## MoTl on an a-HfO2 substrate
ML-DFT-r2SCAN results
remark: a learned potential made the glass; this method failed a lab check
effective work function: 3.96 eV

## Tl3Cu on an a-SiO2 substrate
ML-DFT-r2SCAN results
remark: a learned potential made the glass; this method failed a lab check
effective work function: 3.71 eV